Machine-learning estimates, not calculations

{"formula": "P4/mmm FeNi(001) on Pm-3m BaNbO3(110)", "xc": "ML-predicted r2SCAN+rVV10", "W_sep [J/m²]": 2.03}
{"formula": "Cmcm YSi(111) on I4/mmm TiGa3(101)", "xc": "ML-predicted r2SCAN+rVV10", "W_sep [J/m²]": 2.26}
{"formula": "Nb (110)/O-terminated delafossite-type PtCoO2 (01−11)", "xc": "ML-predicted r2SCAN+rVV10", "remark": "this method has passed no lab check, and failed one on pairs that react", "W_sep [J/m²]": 4.27}
{"formula": "PtSi (011) (Pnma) on CdSe (10-10) (P63mc)", "xc": "ML-predicted r2SCAN+rVV10", "remark": "this method failed a lab check: work of separation", "W_sep [J/m²]": 0.93}
{"formula": "ZnGa2O4 (110) (Fd-3m) on ScAlN2 (010) (Pmc21) [wurtzite (10-10)]", "xc": "ML-predicted r2SCAN+rVV10", "W_sep [J/m²]": 2.39}
{"formula": "Sc (0001)/Sr-terminated orthorhombic perovskite-type SrHfO3 (010)", "xc": "ML-predicted r2SCAN+rVV10", "remark": "this method failed a lab check: a work of adhesion's change between two substrates", "W_sep [J/m²]": 1.44}
{"formula": "Dy (0001) (P63/mmc) on Rb2Se (111) (Fm-3m)", "xc": "ML-predicted r2SCAN+rVV10", "remark": "this method failed a lab check: work of separation", "W_sep [J/m²]": 0.5}
{"formula": "BaAg5 (10-10) (P6/mmm) on CoPt (001) (P4/mmm)", "xc": "ML-predicted r2SCAN+rVV10", "W_sep [J/m²]": 2.68}
{"formula": "Pm-3m TbZn(110) on P-3m1 Cs2PtC2(11-20)", "xc": "ML-predicted r2SCAN+rVV10", "remark": "this method failed a lab check: work of separation", "W_sep [J/m²]": 1.22}
{"formula": "PdCoO2 (01-15) (R-3m) on ScPd3 (111) (Pm-3m)", "xc": "ML-predicted r2SCAN+rVV10", "W_sep [J/m²]": 2.72}
{"formula": "Nb3S4 (10-10) (P63/m) on TlCl (110) (Pm-3m)", "xc": "ML-predicted r2SCAN+rVV10", "remark": "this method failed a lab check: work of separation", "W_sep [J/m²]": 1.14}
{"formula": "Pm (0001) (P63/mmc) on In4Sn3O12 (01-1) (P-1)", "xc": "ML-predicted r2SCAN+rVV10", "remark": "this method failed a lab check: work of separation", "W_sep [J/m²]": 3.9}
{"formula": "Hf (10-11) (P63/mmc) on RuB2 (001) (Pmmn)", "xc": "ML-predicted r2SCAN+rVV10", "W_sep [J/m²]": 5.18}
{"formula": "TiSe2 (0001) (P-3m1) on AlSb (110) (F-43m)", "xc": "ML-predicted r2SCAN+rVV10", "remark": "this method failed a lab check: work of separation", "W_sep [J/m²]": 0.31}
{"formula": "MnBi (10-10) (P63/mmc) on BN (0001) (P63/mmc)", "xc": "ML-predicted r2SCAN+rVV10", "remark": "this method failed a lab check: work of separation", "W_sep [J/m²]": 0.23}
{"formula": "NbTe2 (20-1) (C2/m) on Ta (110) (Im-3m)", "xc": "ML-predicted r2SCAN+rVV10", "W_sep [J/m²]": 2.06}
{"formula": "NiAs (10-10) (P63/mmc) on Dy (0001) (P63/mmc)", "xc": "ML-predicted r2SCAN+rVV10", "W_sep [J/m²]": 3.23}
{"formula": "TaN (10-11) (P-6m2) on Si (111) (Fd-3m)", "xc": "ML-predicted r2SCAN+rVV10", "remark": "this method failed a lab check: work of separation", "W_sep [J/m²]": 3.31}
{"formula": "Li (111) (Im-3m) on NiB (010) (Cmcm)", "xc": "ML-predicted r2SCAN+rVV10", "W_sep [J/m²]": 2.32}
{"formula": "B13C2 (0001) (R-3m) on Nb2AlC (0001) (P63/mmc)", "xc": "ML-predicted r2SCAN+rVV10", "W_sep [J/m²]": 5.6}
{"formula": "VIr3 (111) (Pm-3m) on LaMg2 (111) (Fd-3m)", "xc": "ML-predicted r2SCAN+rVV10", "W_sep [J/m²]": 3.46}
{"formula": "Pnma Pt3Ge2(101) on P63/mcm Sc5Ge3(0001)", "xc": "ML-predicted r2SCAN+rVV10", "W_sep [J/m²]": 3.42}
{"formula": "Bi3Se4 (0001) (R-3m) on ZrSe3 (001) (P21/m)", "xc": "ML-predicted r2SCAN+rVV10", "remark": "this method failed a lab check: work of separation", "W_sep [J/m²]": 0.3}
{"formula": "R-3m Bi2Se3(0001) on R-3 Y6WO12(10-11)", "xc": "ML-predicted r2SCAN+rVV10", "W_sep [J/m²]": 0.55}